Sr₆ZrSe₈ (Fm3̄m, No. 225), Cl in an interstitial position
functional: an ML model of the study of a defect (r2SCAN+rVV10, against HSE06's band edges)
remark: further charges may be stable
defect's formation energy in mid-gap, under the growth that favours it: 1.5 eV